All values below are estimates from a machine-learned model of what the named method would give, not calculations or measurements. Some random noise has been added.

We consider interstitial F next to interstitial Pd in diamond cubic Si (Fd-3m), for which the ML-HSE06 association energy for neutral pair from neutral constituents (positive if bound) is 0.6 eV.
Next is Hf-terminated HfB2(0001) (aluminium diboride structure) covered first with 1.4e15 N atoms per square centimetre and then with Sb(0001) (remark: this method has passed no lab check, and failed one on pairs that react), where ML-r2SCAN+rVV10 puts the relaxed work of adhesion at about 0.5 J m⁻².
For the pairing energy (positive = bound) for neutral defects of silicon on the oxygen site next to an interstitial gold atom in rutile GeO₂, ML-HSE06 yields about 3.1 eV.
The interface segregation energy (lowest-energy interface site minus semiconductor bulk site) that ML-r²SCAN assigns to the Zr interstitial sitting between the BaGe film and the Si(111) surface (remark: an idealized interface) is -0.45 eV.
For reference, the ML-HSE06 E_bind (positive means attraction) for neutral pair from neutral constituents for the N_i–P_N pair in h-boron nitride (P63/mmc, no. 194) is 3.1 eV.
Q: What is the ML-HSE06 complex binding energy (neutral defects, energy released on pairing) for a vacancy–tellurium defect pair (Va_O–Te_O) in C-type Sc2O3? A: 2.9 eV.
